Output of a DFT surrogate for real and hypothetical materials (not calculations).

Calculations on Zr–B–O–N glass (25.1 at.% Zr, 17.4 at.% B, 20.1 at.% O and 37.4 at.% N) with ML-r2SCAN with HSE06's shift (remark: a learned potential made the glass; this method failed a lab check) yield a predicted Tauc gap of 3.12 eV.
With ML-r2SCAN with HSE06's shift, we obtain for Mg–Al–Si–Zr–O–N glass (24.4 at.% Mg, 10 at.% Al, 7.7 at.% Si, 3.2 at.% Zr, 42.2 at.% O and 12.6 at.% N) (remark: a learned potential made the glass; this method failed a lab check) a predicted Tauc gap of 4.37 eV.
With ML-r2SCAN with HSE06's shift, we obtain for GeSbTeSe glass (atomic ratio Ge:Sb:Te:Se = 11:49:27:13) (remark: a learned potential made the glass; this method failed a lab check) a predicted Tauc gap of 0.41 eV.
With ML-r2SCAN with HSE06's shift, we obtain for Ta–W–O glass (21.9 at.% Ta, 5.8 at.% W and 72.3 at.% O) (remark: a learned potential made the glass; this method failed a lab check) a predicted Tauc gap of 4.25 eV.
Calculations on La–Ta–O glass (21.5 at.% La, 13.2 at.% Ta and 65.3 at.% O) with ML-r2SCAN with HSE06's shift (remark: a learned potential made the glass; this method failed a lab check) yield a predicted Tauc gap of 5.14 eV.
Calculations on Ta–Bi–Y–O glass (19.4 at.% Ta, 9.4 at.% Bi, 3.5 at.% Y and 67.7 at.% O) with ML-r2SCAN with HSE06's shift (remark: a learned potential made the glass; this method failed a lab check) yield a predicted Tauc gap of 4.24 eV.
With ML-r2SCAN with HSE06's shift, we obtain for amorphous silicon-antimony-tellurium (13 at.% Si, 25 at.% Sb and 62 at.% Te) (remark: a learned potential made the glass; this method failed a lab check) a predicted Tauc gap of 0.89 eV.
Calculations on amorphous Si88Ba10Ta2 oxide with ML-r2SCAN with HSE06's shift (remark: a learned potential made the glass; this method failed a lab check) yield a predicted Tauc gap of 6.39 eV.
Calculations on amorphous Co66Nb18Si16 oxide with ML-r2SCAN with HSE06's shift (remark: a learned potential made the glass; this method failed a lab check) yield a predicted Tauc gap of 4.05 eV.
Calculations on amorphous Ge26Se64S10 with ML-r2SCAN with HSE06's shift (remark: a learned potential made the glass; this method failed a lab check) yield a predicted Tauc gap of 1.81 eV.
Calculations on Si–Zr–B–Ti–O glass (22.4 at.% Si, 5.1 at.% Zr, 4.1 at.% B, 2.4 at.% Ti and 66 at.% O) with ML-r2SCAN with HSE06's shift (remark: a learned potential made the glass; this method failed a lab check) yield a predicted Tauc gap of 5.13 eV.
Calculations on amorphous Zr67Bi33 oxide with ML-r2SCAN with HSE06's shift (remark: a learned potential made the glass; this method failed a lab check) yield a predicted Tauc gap of 3.86 eV.